A fitted model's guesses (not first-principles results).

Within ML-r²SCAN and HSE06, ZnAl2SiN4 in Pmn21 is found to have an ε(0) of 8.5.
Within ML-r²SCANh, 1:2 ordered perovskite Ba3ZnTa2O9 is found to have an ε(0) of 36.3.
Within ML-HSE06, Pb2TiPoO6 in R3m is found to have an ε(0) of 85.
Within ML-r²SCAN, Sr4CdRh2O8 in P-1 is found to have an ε(0) of 15.3.
CsPaSe3 in Pm-3m was studied in ML-r²SCAN, where its ε(0) equals 31.8.
Ca3WO6 in P-1 was studied in ML-r²SCAN, where its ε(0) equals 18.3.
LiAu(PO4)F in P-1 was studied in ML-r²SCAN+U and HSE06, where its ε(0) equals 5.63.
Fe4B6O15 in R3 was studied in ML-r²SCAN0, where its ε(0) equals 8.2.
Within ML-r²SCAN and r²SCAN+rVV10, YB2N2H10 in C2 is found to have an ε(0) of 5.70.
Tl2MnF6 in Fm-3m was studied in ML-r²SCAN+U and HSE06, where its ε(0) equals 13.0.
Within ML-r²SCAN, Na2ZnGe2O6 in Fdd2 is found to have an ε(0) of 6.54.
Within ML-r²SCAN, La4Sc3Al5O18 in Ia-3d is found to have an ε(0) of 14.7.
Within ML-r²SCAN+U, with HSE06's ε∞, CaMnHf2O6 in Immm is found to have an ε(0) of 26.9.
Fr2Cd3Hg3Te7 in Pnma was studied in ML-r²SCAN, with HSE06's ε∞, where its ε(0) equals 14.1.
Fe4O3(SbO4)2 in C2/c was studied in ML-r²SCAN+U and HSE06, where its ε(0) equals 15.8.
Mg2TeSe in Pna21 was studied in ML-r²SCAN+rVV10, where its ε(0) equals 7.1.
Within ML-r²SCANh, YSiSbO6 in P21/c is found to have an ε(0) of 10.9.
Co12P3W3O22F17 in C2/c was studied in ML-r²SCAN+U and HSE06, where its ε(0) equals 7.9.
Within ML-r²SCAN+U and HSE06, Y3Sc3Bi7O18F2 in P-1 is found to have an ε(0) of 30.4.
BaZrGeO5 in C2/c was studied in ML-r²SCAN, where its ε(0) equals 19.8.
Within ML-r²SCAN, KBa4Ga2B8O18Br3 in P42nm is found to have an ε(0) of 7.9.
Within ML-r²SCANh, Nd4Bi2S9 in P1 is found to have an ε(0) of 27.2.
AlCoO3 in P6322 was studied in ML-r²SCAN, where its ε(0) equals 10.8.
Within ML-r²SCAN+U and HSE06, Sr3LaMnCrO8 in Amm2 is found to have an ε(0) of 18.8.
Within ML-r²SCAN+U and HSE06, CaY2BeO5 in Pna21 is found to have an ε(0) of 17.9.
Within ML-r²SCAN, RbTaY2O6 in Cc is found to have an ε(0) of 14.2.
Within ML-r²SCAN, CaAl12Hf4O27 in P-3 is found to have an ε(0) of 16.8.
SiS in P212121 was studied in ML-r²SCAN, where its ε(0) equals 9.3.
Within ML-r²SCAN, LaAlTeO6 in P21 is found to have an ε(0) of 12.8.
Within ML-r²SCAN+U, Li15Cu9Ti8Sn4O36 in P-1 is found to have an ε(0) of 19.4.
Ra3SiO5 in P-43m was studied in ML-r²SCAN, where its ε(0) equals 16.6.
InSbS in Pm was studied in ML-r²SCAN and r²SCAN+rVV10, where its ε(0) equals 10.3.